compound; space group; theory; volume [Å^3/atom]
Ti4C3Te; R-3m; ML-r²SCAN; 12.7